Estimates for ideal, clean interfaces

formula, functional, interface separation energy [J/m2]
P63/mmc WB2(0001) on Pnma ZrPtGe(001), estimated r2SCAN+rVV10, 4.65